{"compound": "CaCu3PPt7", "space_group": "F-43m", "method": "ML-r2SCAN", "predicted bandgap [eV]": 0.00}
{"compound": "Ta", "space_group": "P63/mmc", "system": "single nickel impurity atom", "method": "ML-r2SCAN", "enthalpy of solution from the pure element [eV]": 0.14}